{"compound": "ScTaSb₂Pt₅W", "space_group": "I4mm", "method": "ML-DFT-r2SCAN", "interband ε2 at 2 eV": 24.7}
{"compound": "ScVNi₂B₇", "space_group": "I4̄m2", "method": "ML-DFT-r2SCAN", "interband ε2 at 2 eV": 20.5}
{"compound": "TiTaNbAu", "space_group": "F4̄3m", "method": "ML-DFT-r2SCAN", "interband ε2 at 2 eV": 25.1}
{"compound": "Ti3Pd2PtIn3", "space_group": "P-62m", "method": "ML-DFT-r2SCAN", "interband ε2 at 2 eV": 23.4}